ML-r²SCAN+D3 predicts that amorphous Si<sub>30</sub>Ge<sub>31</sub>Te<sub>35</sub>Se<sub>4</sub> (remark: a learned potential made the glass) has a formation energy per atom of 0.05 eV/atom. ML-r²SCAN+U gives NbIn2Ge2HO12 (P42nm) (at 300 K) a phonon thermal conductivity of the isotopically pure crystal of 7.2 W/(m·K). an ML model of the study of a defect (r²SCAN, against HSE06's band edges) predicts that Y on Ba's site in Ba2GeS4 (Pnma) (remark: further charges may be stable) has a mid-gap defect formation energy in the most favourable chemical-potential limit of 1.03 eV. ML-DFT (r2SCAN) gives Er<sub>5</sub>Ga<sub>3</sub>/GaN(0001) an interface energy of -0.24 J/m². ML-r²SCAN+rVV10 predicts that RbCSeO<sub>3</sub>F<sub>3</sub> (R-3) has a G of 8.9 GPa. ML-r²SCAN with HSE06 band edges gives a Sn-on-F antisite in SnP<sub>2</sub>O<sub>6</sub>F<sub>2</sub> (P-3) (under the most favorable growth conditions for the defect) (remark: further charges may be stable) a midgap formation energy of 2.67 eV. ML-r²SCAN+rVV10 predicts that Ba<sub>3</sub>Ca<sub>6</sub>Ag<sub>2</sub>Br<sub>20</sub> (Iba2) (300 K) has a phonon thermal conductivity of the isotopically pure crystal of 0.34 W/(m·K). ML-r²SCAN+rVV10 with HSE06 band edges gives a H interstitial defect in ordered W<sub>0.875</sub>Mo<sub>0.125</sub>Se<sub>2</sub> (P-6m2) (under the most favorable growth conditions for the defect) (remark: further charges may be stable) a midgap formation energy of 1.67 eV. ML-DFT (r2SCAN) gives the (110) face of ordered Ga<sub>0.5</sub>In<sub>0.5</sub>P (I-42d) a surface energy σ of 0.78 J/m². ML-r²SCAN with HSE06 band edges gives Sc<sub>5</sub>Si<sub>3</sub>/3C-SiC(110) (remark: this method failed a lab check) an electron barrier height of 0.41 eV. ML-DFT (r2SCAN) predicts that CaMgO<sub>2</sub> (C2/m) has a hole mass of 1.77 m0. ML-r²SCAN+rVV10 gives Ag(111) on top of ZnCr<sub>2</sub>O<sub>4</sub>(100) (remark: this method failed a lab check) a W<sub>sep</sub> of 1.12 J/m².